Estimated by a model fitted to DFT

compound	method	remark	result
K(110) on TeO2(101) (paratellurite structure)	estimated r²SCAN+rVV10	this method failed a lab check: a work of adhesion's change between two substrates	separation work 1.1 J/m^2
Fm-3m BaO(100) on R-3m TlBiTe2(0001)	estimated r²SCAN+rVV10	-	ideal work of separation (W_sep) 0.3 J/m^2